Source of all values: a machine-learned model estimating the named method's output, not calculations or measurements. Some random noise has been added.

For the Hf_i defect in the interfacial region of a-La0.6Al0.4O1.5/Ge(001) (remark: an idealized interface; a learned potential made the glass), the ML-r2SCAN meta-GGA interfacial segregation energy is -6.0 eV.
The ML-r2SCAN meta-GGA functional places the best-site segregation energy (interface minus semiconductor interior) for the a-Ti0.8Zr0.2O2/Ge(001) heterointerface hosting the Al_i defect (remark: an idealized interface; a learned potential made the glass) at about -5.6 eV.
Entry for S at a site normally held by Si at the interface of Si(001) with an overlayer of CaBi2 (remark: an idealized interface): ML-r2SCAN meta-GGA interfacial segregation energy = about -3.2 eV.
Estimated energy of segregation (dopant at the optimal interface site minus dopant in the semiconductor) for the Bi/Si(001) heterointerface hosting Ga substituting for Si (remark: an idealized interface) (ML-r2SCAN meta-GGA): -0.6 eV.
Property: energy of segregation (dopant at the optimal interface site minus dopant in the semiconductor); system: an extra Au atom between lattice sites where Tl meets Ge(110) (remark: an idealized interface); ML-r2SCAN meta-GGA value: -2.6 eV.
Entry for Mo3Ge on Si(110) with Te on a host lattice site at the interface (remark: an idealized interface): ML-r2SCAN meta-GGA segregation energy (negative when the best interface site is more stable than a site inside the semiconductor) = -1.9 eV.
Within ML-r2SCAN meta-GGA, the solute segregation energy (energy with the dopant at its preferred interface site less that with it in the semiconductor) for substitutional Bi on the Si site sitting between the Hf5Ga3 film and the Si(001) surface (remark: an idealized interface) comes to -1.88 eV.
